To the reader: each result here is what a machine-learned model estimates the named functional would give, not a calculation or measurement. Some random noise has been added.

With ML-DFT-HSE06, the binding energy (positive if they attract) (between neutral defects) for the Li interstitial adjacent to substitutional As on the O site (Li_i–As_O) in m-hafnia is 2.5 eV.
In ML-DFT-HSE06, the binding energy (positive if they attract) (between neutral defects) associated with the Be–Mn complex (Be_Si–Mn_Si) in β-Si₃N₄ is 2.3 eV.
ML-DFT-HSE06 | the H_O–Mo_Sr complex in antiferrodistortive strontium titanate | binding energy (neutral defects, energy released on pairing) | 2.03 eV
The ML-DFT-HSE06 binding energy (positive if they attract) (between neutral defects) for the vacancy-fluorine pair (Va$_\text{In}$–F$_\text{i}$) in CuAu-I ordered In$_{0.5}$Ga$_{0.5}$As (chemically ordered alloy) is 1.3 eV.
ML-DFT-HSE06 puts the binding energy (neutral defects, > 0 is attractive) for interstitial Cr neighboring a H atom occupying an O lattice site (Cr_i–H_O) in InGaZnO4 (P2/m, monoclinic, an ordered alloy) at 0.7 eV.
For the binding energy (neutral pair from neutral constituents, energy released on pairing) of the Bi_{Y}-V_{Y} associate in C-type yttrium oxide, ML-DFT-HSE06 yields about 4.60 eV.
The binding energy (cost of moving the two defects far apart, all species neutral) that ML-DFT-HSE06 assigns to a vacant S site and substitutional carbon on the W site in adjacent positions in the 1L-WS2 lattice is 1.63 eV.
In the ML-DFT-HSE06 description of the Ni_Si-Se_O associate in ZrSiO₄ (I4₁/amd, #141), the binding energy (positive if they attract) (between neutral defects) is 2.3 eV.
We report the ML-DFT-HSE06 complex binding energy (neutral defects, isolated defects minus complex) for the O_As–Ni_i center in CuAu-type In0.5Ga0.5As (alloy with ordered site occupancy) as about 0.5 eV.
This section concerns the B_Ga-O_i associate in 3C-gallium phosphide, whose binding energy (positive if they attract) (between neutral defects) in ML-DFT-HSE06 is 0.8 eV.
The ML-DFT-HSE06 functional places the pairing energy (energy released on pairing) for neutral defects for a vacancy of O next to Ca on Ge's site in rutile GeO2 (P42/mnm) at 4.7 eV.
Here the complex binding energy (neutral pair from neutral constituents, positive means attraction) for a lithium-for-indium substitution adjacent to a hydrogen interstitial in bixbyite indium oxide (Ia-3) is given by ML-DFT-HSE06 as 3.0 eV.
For an interstitial Ta atom adjacent to a substitutional Te impurity at the O site (Ta_i–Te_O) in α-quartz germanium(IV) oxide (P3_121), the binding energy (positive if they attract) (between neutral defects) at the ML-DFT-HSE06 level of theory is -1.0 eV.
The binding energy (positive if they attract) (between neutral defects) for Sb on O's site next to interstitial vanadium in wurtzite ZnO (P63mc), according to ML-DFT-HSE06, is 2.3 eV.
For the pairing energy (neutral pair from neutral constituents, positive = bound) for a tellurium–bismuth defect pair (Te_Sb–Bi_Sb) in zinc blende GaSb (F-43m), the ML-DFT-HSE06 value is about 0.28 eV.
For the N-Ni pair (N_{Te}–Ni_{Cd}) in zinc blende cadmium telluride, the binding energy (positive = bound) for neutral defects expected from ML-DFT-HSE06 is 1.3 eV.
The ML-DFT-HSE06 value of the complex binding energy (neutral defects, positive = bound) for a H–B defect pair (H_{S}–B_{W}) in tungstenite (WS2) (P6_3/mmc) is about 1.9 eV.
